# Learned estimates of DFT results

| formula | symmetry | method | result |
|---|---|---|---|
| tetragonal Y4NiAl3 | P4/mmm, #123 | ML-DFT-r2SCAN | density of states at the Fermi level 0.440 per eV per atom |
| hexagonal HfZrZnAu | P63/mmc, #194 | ML-DFT-r2SCAN | Poisson's ratio σ 0.364 |
| Al10Ga11Ge4C | Cmce | ML-DFT-r2SCAN | width of the hyperbolic region 0.000 eV |
| tetragonal ZrRh5Zn2 | I4/mmm, #139 | ML-DFT-r2SCAN | absorptive part of the interband relative permittivity at 0.5 eV 68 |